Machine-learning estimates, not calculations

Q: What does surrogate r2SCAN+rVV10 give for cubic Cu3Au(110) on orthorhombic SrRuO3(010)?
A: The work of separation is 2.3 J/m².

Task: estimate the surrogate r2SCAN+rVV10 result for fcc Rh(100) on cubic ScB12(100).
Answer: work of separation 5.4 J/m²

Q: What does surrogate r2SCAN+rVV10 give for R-3m HgIn(10-14) on Fd-3m Bi2Ir2O7(111)?
A: The work of separation is 1.5 J/m².

Q: What does surrogate r2SCAN+rVV10 give for P63/mmc Zr2InN(0001) on I4/mcm TiSb2(110)?
A: The work of separation is 3.5 J/m².

Q: What does surrogate r2SCAN+rVV10 give for cubic GeTe(111) on rhombohedral KLaS2(0001)?
A: The work of separation is 0.7 J/m².

Task: estimate the surrogate r2SCAN+rVV10 result for kesterite Cu2ZnGeTe4(001) on cubic BaO(100).
Answer: work of separation 1 J/m²

Task: estimate the surrogate r2SCAN+rVV10 result for tetragonal MoO2(001) on orthorhombic ZrPtGe(100).
Answer: work of separation 3.6 J/m²

Task: estimate the surrogate r2SCAN+rVV10 result for monoclinic Ta2Se3(10-1) on orthorhombic ScGe2(021).
Answer: work of separation 0.6 J/m²